Estimated by a model fitted to DFT

film of Pm3̄m LuMg(100) on C2/m Ni₃Sn₄(100); ML-estimated r²SCAN+rVV10; separation work: 3.65 J m⁻²
film of P3̄m1 NiTe₂(0001) on Pm3̄n V₃Si(110); ML-estimated r²SCAN+rVV10; separation work: 3.05 J m⁻²
Im-3m Na(110) on P312 SrGeTeO6(11-20); ML-estimated r²SCAN+rVV10 (remark: this method failed a lab check: work of separation); separation work: 2.27 J m⁻²
film of Fm3̄m RbCl(110) on I4/mmm Ca₄P₂O(001); ML-estimated r²SCAN+rVV10; separation work: 0.41 J m⁻²
film of P6₃/mmc Ho(101̄0) on P6₃/mmc CrSb(101̄0); ML-estimated r²SCAN+rVV10; separation work: 2.58 J m⁻²
film of Im3̄m Ta(110) on C2/m Zn₂V₂O₇(110); ML-estimated r²SCAN+rVV10 (remark: this method failed a lab check: work of separation); separation work: 3.13 J m⁻²
Bi(0001)/CaMoO₄(112) (scheelite type); ML-estimated r²SCAN+rVV10 (remark: this method failed a lab check: a work of adhesion's change between two substrates); ideal work of separation (W_sep): 0.32 J m⁻²
P63/mmc CrSb(0001) on R-3c Ga2O3(0001); ML-estimated r²SCAN+rVV10 (remark: this method failed a lab check: work of separation); separation work: 1.54 J m⁻²
film of Cmcm KCuO₂(110) on P3̄m1 HfS₂(0001); ML-estimated r²SCAN+rVV10; separation work: 0.28 J m⁻²
Hf(0001)/ZrO₂(001) (tetragonal zirconia structure); ML-estimated r²SCAN+rVV10 (remark: this method failed a lab check: a work of adhesion's change between two substrates); ideal work of separation (W_sep): 2.6 J m⁻²
film of P6/mmm YB₂(112̄0) on I4₁/a CaWO₄(112); ML-estimated r²SCAN+rVV10 (remark: this method failed a lab check: work of separation); separation work: 1.14 J m⁻²
film of P6₃/mmc Cr₂AlC(0001) on P3̄m1 Ag₂BaS₂(0001); ML-estimated r²SCAN+rVV10 (remark: this method failed a lab check: work of separation); separation work: 1.88 J m⁻²